Rough figures, taken from calculations and perturbed at random.

Based on approximate LDA (Quantum ESPRESSO, on a learned potential's structure, mesh ang: 32), the segregation energy per defect for a Σ5(310) molybdenum grain boundary with sulfur occupying interstitial position 1 is estimated at about -2.03 eV.
Checked the approximate r2SCAN vacancy formation energy for In migration by the vacancy mechanism in Mo (Im-3m, bcc, on Mo's site, paired with a vacancy of Mo) and got about 2.97 eV.
In the approximate dielectric-dependent hybrid + spin-orbit coupling description of β-Al0.75Ga1.25O3/β-Al1.25In0.25Ga0.5O3 on β-Ga2O3(−201), the electron barrier from the first layer into the second is 0.30 eV.
In the case of a beryllium/gallium phosphide (001) stack (remark: this method failed a lab check: a barrier's change between two contacts on one III–V crystal; this method failed a lab check: a barrier's change between two nitrides or other such compounds on Si or Ge), the hole barrier from approximate r²SCAN with HSE06 band edges is about 1.2 eV.
Result for S in place of N at the interface of AlN on GaN(0001) (2.85×10¹⁴ per cm²), approximate HSE06 level, partition energy (inside AlN less inside GaN): about 0.6 eV.
For the AlxGa1−xSb (x = 0.625)/In0.25Al0.75As0.375Sb0.625 heterojunction, coherently strained to (001)-oriented GaSb, the hole barrier from the first layer into the second at the approximate HSE06 + spin-orbit coupling level of theory is 0.1 eV.
